Surrogate-model predictions

compound; case; method; E_bind for As_O³⁺ + Ba_Zr²⁻ → (As_O-Ba_Zr)⁺ (positive means attraction) [eV]
monoclinic zirconium(IV) oxide; As atom occupying an O lattice site paired with a Ba atom occupying a Zr lattice site (AsO–BaZr); estimated HSE; 2.43